Machine-learning estimates, not calculations

With ML-predicted r²SCAN+rVV10, we obtain for Fm-3m NdTe(100) on Fd-3m Ca2Ta2O7(100) (remark: this method failed a lab check: work of separation) a work of separation (WoS) of 1.1 J m⁻². With ML-predicted r²SCAN+rVV10, we obtain for cubic FeCo (110) on top of anti-ThCr2Si2-type Gd2BiO2 (001) a work of separation (WoS) of 2.9 J m⁻². Calculations on A15 W (110) on top of hexagonal MoC (10-10) with ML-predicted r²SCAN+rVV10 yield a work of separation (WoS) of 5.8 J m⁻². Calculations on B2 ThTe (110) on top of monoclinic SrNb2O6 (010) with ML-predicted r²SCAN+rVV10 (remark: this method failed a lab check: work of separation) yield a work of separation (WoS) of 1.6 J m⁻². Calculations on tetragonal Ir3Si (110) on top of orthorhombic K2Se3 (010) with ML-predicted r²SCAN+rVV10 (remark: this method failed a lab check: work of separation) yield a work of separation (WoS) of 2.6 J m⁻². Calculations on Os(0001) on K-ended KMgF3(001) (cubic perovskite structure) with ML-predicted r²SCAN+rVV10 (remark: this method failed a lab check: a work of adhesion's change between two substrates) yield an interfacial cleavage energy of 0.4 J m⁻². Calculations on hexagonal Mo2GaC (0001) on top of cubic SnTe (100) with ML-predicted r²SCAN+rVV10 (remark: this method failed a lab check: work of separation) yield a work of separation (WoS) of 2.9 J m⁻². With ML-predicted r²SCAN+rVV10, we obtain for Fd-3m MgAl2O4(100) on C2/c Li3TaO4(001) a work of separation (WoS) of 1.7 J m⁻². With ML-predicted r²SCAN+rVV10, we obtain for Pt(111) on Sr-ended SrVO3(001) (cubic perovskite structure) (remark: this method has passed no lab check, and failed one on pairs that react) an interfacial cleavage energy of 1.6 J m⁻². Calculations on cubic CoSi2 (111) on top of β-ZrMo2O8 (20-1) with ML-predicted r²SCAN+rVV10 (remark: this method failed a lab check: work of separation) yield a work of separation (WoS) of 1.6 J m⁻². With ML-predicted r²SCAN+rVV10, we obtain for cubic BaMoO3 (111) on top of B1 HoAs (100) a work of separation (WoS) of 2 J m⁻². With ML-predicted r²SCAN+rVV10, we obtain for P-AuBr (001) on top of tetragonal InGaP2 (112) [zincblende (110)] a work of separation (WoS) of 0.2 J m⁻². Calculations on orthorhombic BaAu2P4 (001) on top of A-Nd2O3 (0001) with ML-predicted r²SCAN+rVV10 yield a work of separation (WoS) of 0.9 J m⁻². With ML-predicted r²SCAN+rVV10, we obtain for γ-Ni (100) on top of 3C-Ag (111) a work of separation (WoS) of 3.1 J m⁻². Calculations on tetragonal CaO2 (001) on top of orthorhombic K2Se3 (010) with ML-predicted r²SCAN+rVV10 yield a work of separation (WoS) of 0.5 J m⁻². With ML-predicted r²SCAN+rVV10, we obtain for tetragonal BaMoO4 (112) on top of scheelite-type SrZnF4 (001) a work of separation (WoS) of 0.8 J m⁻².